Neural-network predictions for known or invented materials

Calculations on BaRh2O6 (space group P-31m) with ML-r2SCAN meta-GGA yield an estimated band gap of 0.08 eV.
Calculations on the (201) surface of NiTeSe (space group P213) with ML-r2SCAN meta-GGA yield a surface formation energy of 0.48 J/m2.
Calculations on NaPt2Se3 (space group P63mc) with ML-r2SCAN+rVV10 yield a Tr(κL)/3 of the isotopically pure material at 300 K (BTE, r2SCAN functional) of 3.09 W/m-K.
With ML-r2SCAN meta-GGA, we obtain for La6Ag5Mn (space group Immm) a free-carrier plasma frequency of 3.26 eV.